{"formula": "monoclinic Na2MgSnS4", "sg": "No. 7", "xc": "ML-DFT-r2SCAN", "maximum shear piezoelectric charge constant [pC/N]": 27}
{"formula": "orthorhombic Ag2SnTeSe2", "sg": "No. 44", "xc": "ML-r²SCAN+rVV10 and r²SCAN", "maximum shear piezoelectric charge constant [pC/N]": 13}
{"formula": "orthorhombic MgGeAsP", "sg": "No. 24", "xc": "ML-DFT-r2SCAN", "maximum shear piezoelectric charge constant [pC/N]": 3}
{"formula": "monoclinic BaSrY4Cu2O10", "sg": "No. 9", "xc": "ML-r²SCAN and HSE06", "maximum shear piezoelectric charge constant [pC/N]": 3.2}
{"formula": "Ba2ScInSe5", "sg": "Cmc21", "xc": "ML-r²SCAN+rVV10 and r²SCAN", "maximum shear piezoelectric charge constant [pC/N]": 8}
{"formula": "tetragonal AgGa4AlSe8", "sg": "No. 111", "xc": "ML-r²SCAN+rVV10 and r²SCAN", "maximum shear piezoelectric charge constant [pC/N]": 5}
{"formula": "orthorhombic CaScSi4O11", "sg": "No. 33", "xc": "ML-r²SCAN+U and HSE06", "maximum shear piezoelectric charge constant [pC/N]": 3.1}
{"formula": "rhombohedral AgNO3 (silver nitrate)", "sg": "No. 161", "xc": "ML-DFT-r2SCAN", "maximum shear piezoelectric charge constant [pC/N]": 38}
{"formula": "monoclinic CaAl2O4 (monocalcium aluminate)", "sg": "No. 4", "xc": "ML-DFT-r2SCAN", "maximum shear piezoelectric charge constant [pC/N]": 9}
{"formula": "trigonal SiTe2Se2", "sg": "No. 144", "xc": "ML-DFT-r2SCAN", "maximum shear piezoelectric charge constant [pC/N]": 23}
{"formula": "tetragonal Rb2MgSnTe4", "sg": "No. 121", "xc": "ML-r²SCAN+rVV10 and r²SCAN", "maximum shear piezoelectric charge constant [pC/N]": 8}
{"formula": "Ta2Ir2InP", "sg": "I-42d", "xc": "ML-DFT-r2SCAN", "maximum shear piezoelectric charge constant [pC/N]": 7}